# Learned estimates of DFT results for real and hypothetical materials (not calculations)

With ML-GW (G₀W₀@HSE06), we obtain for CoCr2Te4 [C2/m] an estimated E_gap of 0.30 eV.
Calculations on La2H2TeS [P-3m1] with ML-HSE yield an estimated E_gap of 2.43 eV.
With ML-HSEsol, we obtain for CdGa2S4 [I-4] an estimated E_gap of 3.30 eV.
Calculations on trigonal CsPF4 [P3_121, #152] with ML-evGW0 yield an estimated E_gap of 9.20 eV.
With ML-HSE, we obtain for triclinic H28C32SN4O5 [P-1, #2] an estimated E_gap of 2.80 eV.
Calculations on orthorhombic Rb5Cd2Ni3F15 [Pbcm, #57] with ML-HSE yield an estimated E_gap of 5.61 eV.
Calculations on monoclinic CaSnGeO5 [C2/c, #15] with ML-GW (G₀W₀@r2SCAN) yield an estimated E_gap of 5.35 eV.
With ML-HSE, we obtain for trigonal SrMnSbH [P3m1, #156] an estimated E_gap of 1.67 eV.
Calculations on RbSiH3S [P21/c] with ML-HSE yield an estimated E_gap of 4.85 eV.
With ML-evGW0, we obtain for tetragonal KLi6SbO6 [P4_2/mcm, #132] an estimated E_gap of 6.65 eV.
With ML-HSE, we obtain for tetragonal Mn3Al16Sn2Pt3O34 [I4/mcm, #140] an estimated E_gap of 1.48 eV.
With ML-HSE, we obtain for tetragonal Co3CuGa4 [P4/mmm, #123] an estimated E_gap of 0.00 eV.
Calculations on monoclinic Ba2MoO3H4 [Cc, #9] with ML-DD-r2SCANH with spin-orbit coupling yield an estimated E_gap of 4.17 eV.
With ML-HSE, we obtain for Cs6MgBr6Cl2 [Fm-3m] an estimated E_gap of 5.28 eV.
With ML-HSE, we obtain for triclinic BiVCl8 [P-1, #2] an estimated E_gap of 2.04 eV.
Calculations on monoclinic MgAsSe2Cl [P2_1/m, #11] with ML-HSE06+D3 yield an estimated E_gap of 1.50 eV.